monoclinic La₂MgNbO₆ (P2₁/c), (1 1 3̄) face by ML-RPBE → adsorption energy of H by RPBE -0.5 eV
HgCd3Te4 (P-43m), (100) surface by ML-r²SCAN → adsorption energy of S by r2SCAN 0.7 eV
orthorhombic HfMoSi (Pnma), (2 1 0) face by ML-RPBE → adsorption energy of O by RPBE -1.9 eV
HfMoCo2Si2 (P21/m), (112) surface by ML-r²SCAN → adsorption energy of C by r2SCAN 1.5 eV
Ag2HgGeSe4 (I-4), (110) surface by ML-RPBE → adsorption energy of H by RPBE 0.5 eV
InNbO4 (C2/m), (10-1) surface by ML-RPBE → adsorption energy of NH3 by RPBE -0.8 eV
orthorhombic Fe₂C (Pnnm), (1 0 0) face by an ML model of the study of adsorption in HSE06 (starting from r²SCAN+rVV10's structures) → adsorption energy of H by HSE06 -0.5 eV
cubic MgZrCoRh (F4̄3m), (1 1 0) face by ML-BEEF-vdW, on RPBE's structures → adsorption energy of H by BEEF-vdW -0.8 eV
orthorhombic MgNi₅P₂ (Immm), (1 1 0) face by an ML model of the study of adsorption in HSE06 (starting from r²SCAN's structures) → adsorption energy of Cl by HSE06 -1.8 eV
hexagonal BaAl₁₂O₁₉ (P6₃/mmc), (202̄3) face by an ML model of the study of adsorption in HSE06 (starting from r²SCAN's structures) → adsorption energy of F by HSE06 -0.9 eV
monoclinic CdHfGeO₅ (C2/c), (1 1 1̄) face by ML-r²SCAN → adsorption energy of O by r2SCAN 2.8 eV
cubic Ho₃Ir₆Si₂ (Im3̄m), (1 1 0) face by ML-RPBE → adsorption energy of N by RPBE -1.1 eV
orthorhombic CuPO₃ (P2₁2₁2₁), (0 1 1) face by ML-RPBE → adsorption energy of N by RPBE 2.2 eV
orthorhombic TbAuAl (Pnma), (2 1 0) face by ML-RPBE → adsorption energy of H by RPBE -0.5 eV
MnNiAs (P-62m), (10-11) surface by ML-r²SCAN → adsorption energy of CH3 by r2SCAN 0.4 eV
La2Pd4Ga3 (Cmce), (131) surface by ML-r²SCAN → adsorption energy of H by r2SCAN -0.5 eV
tetragonal Hf₅Te₄ (I4/m), (0 0 1) face by ML-RPBE → adsorption energy of N by RPBE -1.5 eV
tetragonal IrZrPt (P4mm), (0 0 1) face by ML-RPBE → adsorption energy of S by RPBE -1.8 eV
orthorhombic ReFe₆In₅ (Cmmm), (0 1 0) face by an ML model of the study of adsorption in HSE06 (starting from r²SCAN's structures) → adsorption energy of F by HSE06 -0.4 eV
Zr2MoAl3 (R-3m), (0001) surface by ML-r²SCAN → adsorption energy of O by r2SCAN -2.2 eV
NiCrAsO6 (P42nm), (100) surface by ML-RPBE → adsorption energy of O by RPBE 3.0 eV
orthorhombic V₃B₄ (Immm), (1 1 2) face by ML-BEEF-vdW, on RPBE's structures → adsorption energy of N by BEEF-vdW -1.3 eV
orthorhombic LuPtB₃ (Cmcm), (0 1 0) face by ML-RPBE → adsorption energy of OH by RPBE -0.5 eV
monoclinic Mg₄Ir₃Mo₆Ga₂C₆ (C2/m), (2 0 1̄) face by ML-RPBE → adsorption energy of S by RPBE -1.6 eV